Machine-learning estimates, not calculations

[ML-predicted HSE06] wurtzite AlN, first-neighbour pair formed by Si at a site normally held by Al and the As-on-N substitution: binding energy in the neutral charge state = 0.48 eV
[estimated HSE06] zinc-blende SiGe, C at a Si site next to a Cu_i interstitial, an ordered alloy: energy gain upon C_Si(0) + Cu_i(0) → C_Si–Cu_i(0) = 0.44 eV